# Values estimated by a neural network for possibly hypothetical materials (not first-principles results)

ML-r2SCAN run on tetragonal ZrTiMo (P4/nmm, tetragonal) finished: free-carrier plasma frequency = 4.12 eV
ML-HSE06 run on CuBe2GaS4 (Pmn21), P on S's site (remark: further charges may be stable) finished: trap level Et − Ev (0/−1) = 1.00 eV
ML-r2SCAN+rVV10 run on two-layer AcV3 (remark: this method failed a lab check) finished: interlayer separation energy = 0.388 J/m^2
ML-r2SCAN run on triclinic BaYMnS4 (P-1, triclinic) finished: hole eff. mass = 2.97 m_e
ML-HSE06 run on melt-quenched amorphous As56Te44 (remark: a learned potential made the glass) finished: estimated band gap (tail states excluded) = 1.37 eV
ML-HSE06 run on monoclinic zirconium magnesium molybdate (11-1) surface (P2_1/c, monoclinic), from the bulk band edges finished: ionization potential (IP) = 9.81 eV
ML-r2SCAN run on CaRu4Al (Cmmm), (100) surface finished: surface energy per unit area = 1.85 J/m^2
ML-r2SCAN run on Ca3SiO7 (Cmcm), (011) surface finished: surface energy per unit area = 0.78 J/m^2
ML-r2SCAN run on ScH2As3O10 (P21/c) finished: hole eff. mass = 11.1 m_e
ML-r2SCAN run on cubic BaCu6O8 (Pm-3, cubic) finished: B0 = 148 GPa
ML-PBEsol run on Mn2CP (P63/mmc), (20-21) surface finished: surface energy per unit area = 2.04 J/m^2
ML-r2SCAN+U run on cubic Ba2SbWO6 (Fm-3m, cubic), neutral O vacancy (V_O), at the O-rich extreme finished: ΔEf = 4.80 eV
ML-HSE06 run on monoclinic Hg2CdTe3 (C2/m, monoclinic) finished: formation energy from the elements = -0.27 eV per atom
ML-r2SCAN run on orthorhombic Ho3GaTe6 (Pnma, orthorhombic) finished: effective mass of electrons = 0.55 m_e
ML-r2SCAN run on melt-quenched amorphous La2O3-Al2O3-TiO2 (16.5 mol% Al2O3 and 16.5 mol% TiO2, balance La2O3) (remark: a learned potential made the glass) finished: static relative permittivity = 23.1
ML-BEEF-vdW, on RPBE's structures run on Mg3Ir2Cu (Cmmm), (110) surface finished: E_ads of CO (BEEF-vdW) = -2.19 eV
ML-r2SCAN run on orthorhombic Sc2Ti3Al4Co6Rh3 (Amm2, orthorhombic) finished: estimated VBM–CBM gap = 0.00 eV
ML-r2SCAN+rVV10 run on melt-quenched amorphous Hf0.83Nb0.12Zr0.05O2.06 (remark: a learned potential made the glass) finished: density ρ = 8.69 g/cc
ML-r2SCAN with HSE06's shift run on melt-quenched amorphous As22Ge45S15Te18 (remark: a learned potential made the glass; this method failed a lab check) finished: estimated Tauc bandgap Eg = 0.48 eV
ML-r2SCAN+rVV10 run on monoclinic Na2ZnGeSe4 (Pc, monoclinic) finished: average lattice thermal conductivity κL at 300 K without isotope scattering (Boltzmann transport equation, r2SCAN) = 0.89 W/mK
ML-r2SCAN+rVV10 run on melt-quenched amorphous Ag2Se98 (remark: a learned potential made the glass) finished: density ρ = 4.32 g/cc
ML-r2SCAN run on tetragonal TiNbZn6 (P4/mmm, tetragonal) finished: B0 = 123 GPa
ML-r2SCAN+rVV10 run on V(110)/B-terminated MgB2(0001) interface (remark: this method failed a lab check) finished: work of separation (WoS) = 6.57 J/m^2
ML-r2SCAN+U run on rhombohedral CrMo31O48 (R3, rhombohedral) finished: estimated VBM–CBM gap = 2.11 eV
ML-r2SCAN run on CaIr on amorphous SiO2 (remark: a learned potential made the glass) finished: work per unit area to separate the interface without relaxation = 1.94 J/m^2
ML-r2SCAN run on orthorhombic ordered ScAl1.5In5.5V6 (Pmmm, orthorhombic) finished: shear modulus μ = 62 GPa
ML-r2SCAN+rVV10 run on α-GaGeTe(0001) with a monoclinic Cu2SnS3(010) overlayer (remark: this method failed a lab check) finished: work of interfacial separation = 0.24 J/m^2
an ML model of the study of adsorption in HSE06+D4 (starting from r2SCAN's structures) run on monoclinic Bi3PaO7 (10-1) surface (P2_1, monoclinic) finished: ΔE_ads(COOH) at the HSE06-D4 level = -0.08 eV
ML-HSE06 + SOC run on In0.5Ga0.5As0.0625Sb0.9375/Hg0.1875Zn0.125Cd0.25Mg0.4375S0.75Se0.25 on GaSb(001) (remark: this method failed a lab check) finished: barrier height for holes going from In0.5Ga0.5As0.0625Sb0.9375 to Hg0.1875Zn0.125Cd0.25Mg0.4375S0.75Se0.25 = 1.83 eV
ML-r2SCAN run on CsY3F10 (Fm-3m), (111) surface finished: ionization potential (IP) = 8.50 eV
ML-r2SCAN run on Er3Si5/GaP(110) stack finished: γ_int = -0.09 J/m^2
ML-r2SCAN run on AlMo3 (Fm-3m), neutral Mo vacancy, Mo-rich finished: ΔEf = 2.38 eV